According to ML-DFT (r2SCAN), LiSr₂AlC₄N₈ (C2/c) has a static relative permittivity of 10.5.
At the ML-DFT (r2SCAN) level, ScNaZnF₆ (P4₂nm) shows a static relative permittivity of 7.0.
According to ML-DFT (r2SCAN), MoRa₂O₅ (I4cm) has a static relative permittivity of 15.1.
At the ML-DFT (r2SCAN) level, NbCuO₃ (C2/m) shows a static relative permittivity of 18.2.
At the ML-r²SCAN and r²SCAN+rVV10 level, Sn₃Pb₂O₈ (C2/m) shows a static relative permittivity of 13.8.
According to ML-r²SCAN and r²SCAN+rVV10, CuBiS3 (R-3) has a static relative permittivity of 31.2.
According to ML-r²SCAN and r²SCAN+rVV10, BaLa2Se4 (Cmcm) has a static relative permittivity of 16.7.
At the ML-r²SCAN+U, with HSE06's ε∞ level, AlMnSbO₆ (Pbcn) shows a static relative permittivity of 13.3.
According to ML-DFT (r2SCAN), Bi₄Tl₄Se₉S₃ (R3̄) has a static relative permittivity of 58.3.
At the ML-r²SCANh level, MnGeAsP (Cc) shows a static relative permittivity of 13.5.
At the ML-DFT (r2SCAN) level, NaAg2CuCl6 (P1) shows a static relative permittivity of 11.3.
At the ML-DFT (r2SCAN) level, YNd₇Ge₄C₄O₂₈ (P1̄) shows a static relative permittivity of 13.3.
At the ML-DFT (r2SCAN) level, BaZnAsF (P1) shows a static relative permittivity of 16.6.
At the ML-r²SCAN and HSE06 level, Cr₄Ti₄Ca₃SrO₂₄ (C2) shows a static relative permittivity of 24.0.
According to ML-r²SCAN and r²SCAN+rVV10, Mg5O6 (P21/c) has a static relative permittivity of 9.5.
At the ML-r²SCAN and HSE06 level, RuScSr₂O₆ (C2/m) shows a static relative permittivity of 26.7.